Estimates, from a fitted model

Columns: ML-estimated volume per atom [Å³]; ML-estimated Young's modulus [GPa]; ML-estimated thermal conductivity λ [W/(m K)]; ML-estimated formation enthalpy [eV/atom]
Eu₂H₆S₃O₁₂ [R3c], 11.2 56 2.6 -1.8
SrMgCoH4, 11.7 97 3.0 -0.41
CeCu₂Sb₂, 22 85 9 -0.61
Gd₇ZnI₁₂, 37 28.5 0.64 -1.4
Ca₀.₃Sr₀.₇H₂, 13.8 71 3.3 -0.61
NaCrNiSn₂O₁₁, 14.7 68 2.6 -1.5
Sr2Co(GeF)2, 19.3 82 6.3 -2.0
Y₃Rh₂Al₃O₁₂, 11.0 245 4.8 -3.0
K2AgSbSe4, 30 21.8 0.55 -0.68
Na2In2SnSe6, 29 24.2 1.0 -0.78
BaFe₂Pb₈F₂₄, 15.4 51 0.8 -2.6
Ga₃Si₄Pt₉, 14.8 161 9 -0.67
BaNa₂FeP₂O₈, 12.7 91 2.1 -2.6
Li7S2Cl3, 16.6 61 3.0 -1.8
KZn₂Zr₄Ru₂Cl₂O₂₄, 16.4 60 1.9 -1.9
Rb₂Tl₆HgSn₆Se₁₇, 30 27.1 0.38 -0.51
Re3H11C6O6, 11.2 22.9 3.0 -0.55
LiAs₄BrO₆, 16.2 46.2 2.5 -1.4
Cs6Fe24CuS26Cl, 21 44.9 1.5 -0.78
Ce4Y5Ge6, 26 102 1.7 -0.9
W2SN2O10 [Cmce], 15.1 54 2.6 -1.4
Nb₄MoC₄, 11.8 402 25 -0.62
NiH₄N₂, 8.1 59 4.7 -0.21
Rb₃YbGe₂O₇, 17.0 82 2.4 -2.4
SrRhF₇ [P2₁/m], 13.2 52 1.8 -2.5
Cs₄Al₂O₅ [C2/c], 21 48.8 1.0 -2.5
PbI₄, 44 14.6 0.45 -0.32
K₂NbAgO₄, 18.4 38.7 1.2 -2.1
YbCu₃Al₆.₉₇Ga₀.₀₃, 15.9 157 37 -0.31
HfAs₃N₂Cl₁₃, 27 14.4 0.9 -0.9
H3Br3O2 [P21/c], 18.0 13.1 1.3 -0.48
Ce₃Y₂I₂, 34 46.1 1.7 -0.8